Formula & Space group & Case & Method & Remark & Result \\
\hline
tetragonal YAl$_{8}$Ag$_{4}$ & I4/mmm & - & ML-r2SCAN meta-GGA & - & r.m.s. Fermi speed 7.2 ×10⁵ m/s \\
Y3Mg4Au4 & Immm & - & ML-r2SCAN meta-GGA & - & absorption cross section per particle volume (C$_{abs}$/V) for a small sphere immersed in water, 400 to 700 nm 26 μm²/μm³ \\
triclinic RbLa(SeO$_{3}$)Cl$_{2}$ & P$\bar{1}$ & - & ML-r2SCAN meta-GGA & - & centre of the most intense infrared absorption band 692 1/cm \\
BaAl2O4 & P21 & neutral O vacancy & ML-r2SCAN meta-GGA & - & vacancy-induced change in total magnetic moment 0.00 μB \\
tetragonal Sc$_{2}$Ga$_{2}$Si & P4/m & - & ML-r2SCAN meta-GGA & - & magnetic moment 0.00 μB/atom \\
Au2ZnIn & Pmmn & - & ML-r2SCAN meta-GGA & - & magnetic moment 0.00 μB/atom \\
YAl3(BO3)4 & R32 & Se on Al's site & ML-DD-RSH-CAM & further charges may be stable & donor ionization energy (+1/0) 4.0 eV \\
Sc2InB2 & Cmmm & - & ML-r2SCAN meta-GGA & probably metallic, and in good metals electrons carry most of the heat & κ$_{L}$,min 1.4 W/m-K \\
MgZrCd3Sn3N8 & I-42d & - & ML-r2SCAN meta-GGA & - & largest longitudinal piezoelectric voltage constant 28 mV m/N \\
orthorhombic Hf$_{2}$AlIr$_{2}$In$_{3}$ & Amm2 & - & ML-r2SCAN meta-GGA & - & energy of cohesion 5.3 eV atom⁻¹ \\
BaSrZnGa2 & C2/m & - & ML-r2SCAN meta-GGA & - & density 4.9 g cm⁻³ \\
tetragonal Si$_{12}$Zn$_{3}$Al & P4/mmm & - & ML-r2SCAN meta-GGA & - & spectral width of the indefinite-permittivity range 0.02 eV \\
LuSc3O6 & R-3 & - & ML-r2SCAN meta-GGA & - & average sound velocity 4.2 km s⁻¹ \\
orthorhombic Ca$_{2}$GeS$_{4}$ & Pnma & 300 K & ML-r²SCAN+rVV10 & - & lattice thermal conductivity at a crystallite size of 100 nm 2.4 W/m-K \\
cubic Ba$_{3}$La$_{3}$Mg$_{4}$Co$_{4}$Si$_{8}$ & I$\bar{4}$3m & - & ML-r2SCAN meta-GGA & - & longitudinal sound velocity v$_{L}$ 5.0 km s⁻¹ \\
triclinic Ho$_{2}$Ni(SO$_{4}$)$_{2}$(TeO$_{3}$)$_{2}$ & P$\bar{1}$ & 300 K & ML-r²SCAN+U & - & Λ$_{median}$ of heat-carrying phonons 17 nm \\
Ti3TaIn2 & P4/mmm & - & ML-r2SCAN meta-GGA & - & reflectance at the local minimum of the reflection spectrum 47 % \\
cubic Bi$_{6}$Te$_{2}$Se$_{4}$O$_{3}$ & P$\bar{4}$3m & - & ML-r²SCAN+rVV10 and r²SCAN & - & electron polaron mass 0.26 m0 \\
P-6c2 BaTiSi3O9(0001) on P-421m BaSe3(100) & - & - & ML-r²SCAN+rVV10 & - & shortest interfacial contact distance 2.3 Å \\
monoclinic Pb$_{2}$YF$_{7}$ & P2$_{1}$/c & 300 K & ML-r2SCAN meta-GGA & - & c-axis phonon thermal conductivity k$_{ph}$ 1.0 W/m-K \\
IrBBr4 & P21/c & - & ML-r2SCAN meta-GGA & - & estimated dE_g/d ln V 0.4 eV \\
monoclinic C$_{14}$H$_{14}$MgP$_{6}$O$_{3}$S$_{2}$ & C2/c & - & ML-r²SCAN+rVV10 & - & Poisson coefficient 0.30 \\
orthorhombic K$_{2}$MgSe$_{2}$ & Ibam & - & ML-r²SCAN+rVV10 shifted to the HSE06 gap & - & estimated energy difference ΔE (absorption onset minus band gap) 0.20 eV \\
Y3Au2Zn4 & C2/m & - & ML-r2SCAN meta-GGA & - & spectral width of the indefinite-permittivity range 0.00 eV \\
tetragonal Ti$_{3}$Ir$_{2}$Zn & P4/mmm & - & ML-r2SCAN meta-GGA & - & luminous transmittance T$_{lum}$ for a 10 nm thin film 24 % \\
tetragonal Au$_{2}$Sn$_{2}$As & P4/mbm & - & ML-r2SCAN meta-GGA & - & reflectivity (450 nm) 73 % \\
rhombohedral Ba$_{3}$YIr$_{8}$ & R3m & - & ML-r2SCAN meta-GGA & - & E 125 GPa \\
Cs2CoSe2 & Ibam & - & ML-r2SCAN meta-GGA & - & mean-field ordering temperature 411 K \\
tetragonal CaCu$_{2}$GaP & I4mm & - & ML-r2SCAN meta-GGA & - & reflectivity (550 nm) 40 % \\
UOs2 & P63/mmc & - & ML-r2SCAN meta-GGA & - & luminous transmittance T$_{lum}$ for a 10 nm thin film 13 % \\
hexagonal Fe$_{4}$NiPt$_{7}$W & P6/mmm & - & ML-r2SCAN meta-GGA & - & mean-field ordering temperature 742 K \\
hexagonal In$_{3}$BC$_{3}$ & P6$_{3}$cm & - & ML-r2SCAN meta-GGA & - & m* of holes parallel to the (001) plane 1.0 m0 \\